Surrogate-model predictions for real and hypothetical materials:

Im$\bar{3}$m K(110) on F$\bar{4}$3m CdTe(110)
functional: ML-r2SCAN+rVV10
remark: this method failed a lab check
work of separation (WoS): 0.7 J/m²

P2$_{1}$/c Ba$_{3}$As$_{14}$(011) on P4$_{2}$/nmc ZrO$_{2}$(100), coincidence cell 2
functional: ML-r2SCAN+rVV10
remark: this method failed a lab check
work of separation (WoS): 0.5 J/m²

I$\bar{4}$3d Sc$_{4}$C$_{3}$(110) on P6$_{3}$cm GdInO$_{3}$(11$\bar{2}$0)
functional: ML-r2SCAN+rVV10
remark: this method failed a lab check
work of separation (WoS): 2.7 J/m²

C2/c K$_{2}$PaF$_{7}$(11$\bar{1}$) on P$\bar{4}$m2 AlGaAs$_{2}$(001) [zincblende (100)]
functional: ML-r2SCAN+rVV10
remark: this method failed a lab check
work of separation (WoS): 0.4 J/m²

Fm$\bar{3}$m NaCl(100) on I$\bar{4}$2d ZnCN$_{2}$(110)
functional: ML-r2SCAN+rVV10
remark: this method failed a lab check
work of separation (WoS): 0.3 J/m²

R$\bar{3}$m SrSn$_{2}$As$_{2}$(0001) on P6$_{3}$/mmc AuSn(10$\bar{1}$0)
functional: ML-r2SCAN+rVV10
remark: this method failed a lab check
work of separation (WoS): 0.7 J/m²

Imm2 Cu$_{2}$GeTe$_{3}$(010) on I4mm Pb$_{2}$ZrTiO$_{6}$(110) [perovskite (100)]
functional: ML-r2SCAN+rVV10
remark: this method failed a lab check
work of separation (WoS): 0.4 J/m²

Im$\bar{3}$m K(110) on Fddd TiSi$_{2}$(010)
functional: ML-r2SCAN+rVV10
remark: this method failed a lab check
work of separation (WoS): 0.9 J/m²